Approximate values: calculated results with some random noise added.

The binding energy (positive if they attract) (between neutral defects) that approximate HSE06 assigns to the (In_Hf–Ca_Hf) defect complex in m-HfO2 (remark: the host may rearrange around Ca_Hf–In_Hf(0); the host may rearrange around Ca_Hf(0)) is about 0.35 eV.
Approximate HSE06 binding energy (positive if they attract) (between neutral defects) for the (Ge_Ga–As_N) defect complex in GaN: about 0.0 eV.
Here the binding energy (positive if they attract) (between neutral defects) for the (V_N–C_N) defect complex in BN (F-43m, No. 216) (remark: C_N–v_N can rearrange into a lower defect; v_N can rearrange into a lower defect) is given by approximate HSE06 as about 4.66 eV.
Applied to the (Na_Cu–Na_Cu) defect complex in cuprite Cu2O, approximate HSE06 gives the binding energy (positive if they attract) (between neutral defects) as 0.09 eV.
As for the (N_O–Al_Sn) defect complex in rutile SnO2 (P4_2/mnm, No. 136) (remark: the host may rearrange around Al_Sn–N_O(0)), the binding energy (positive if they attract) (between neutral defects) with approximate HSE06 comes out at about 1.2 eV.
The binding energy (positive if they attract) (between neutral defects) that approximate HSE06 assigns to the (Se_As–O_As) defect complex in GaAs (remark: the host may rearrange around O_As–Se_As(0)) is about 1.30 eV.
In the approximate HSE06 description of the (Sn_Si–P_Si) defect complex in alpha-quartz SiO2, the binding energy (positive if they attract) (between neutral defects) is 1.51 eV.
At the approximate HSE06 level, the binding energy (positive if they attract) (between neutral defects) for Mg on Hf's site next to Ta on Hf's site in monoclinic HfO2 (P21/c) is about 3.37 eV.
This section concerns the (O_P–Mg_In) defect complex in InP, whose binding energy (positive if they attract) (between neutral defects) in approximate HSE06 is 1.96 eV.
For the binding energy (positive if they attract) (between neutral defects) of the (F_i–Zn_Si) defect complex in Si, approximate HSE06 yields 2.13 eV.
What does approximate HSE06 give for the binding energy (positive if they attract) (between neutral defects) of the (V_Hf–F_O) defect complex in HfO2 (Pca2_1, No. 29) (remark: the host may rearrange around F_O–v_Hf(0); F_O–v_Hf can rearrange into a lower defect; v_Hf(0) can rearrange into a lower defect; the host may rearrange around v_Hf(0); v_Hf can rearrange into a lower defect)? about 5.25 eV.
With the approximate HSE06 functional, the binding energy (positive if they attract) (between neutral defects) for the (Ga_Si–Ga_Si) defect complex in 4H-SiC (P6_3mc, No. 186) works out to -0.23 eV.
The binding energy (positive if they attract) (between neutral defects) that approximate HSE06 assigns to the (Ge_Si–Be_Si) defect complex in 4H-SiC is -0.1 eV.
System: C on Si's site next to interstitial Na in alpha-quartz SiO2 (P3221) (remark: C_Si–Na_i can rearrange into a lower defect); functional: approximate HSE06; binding energy (positive if they attract) (between neutral defects): 1.81 eV.
Turning to the (V_Si–Ti_Si) defect complex in beta-Si3N4 (remark: Ti_Si–v_Si(0) can rearrange into a lower defect; the host may rearrange around Ti_Si–v_Si(0); Ti_Si–v_Si can rearrange into a lower defect; v_Si can rearrange into a lower defect), the approximate HSE06 binding energy (positive if they attract) (between neutral defects) amounts to 0.61 eV.
The approximate HSE06 result for the binding energy (positive if they attract) (between neutral defects) of the (N_O–N_O) defect complex in C-type Y2O3 is about 0.62 eV.
